Approximate values from a learned model.

[ML-r2SCAN] Al9In3Mg4Pt2 (space group P4mm): density of states at the Fermi energy = 0.303 per eV per atom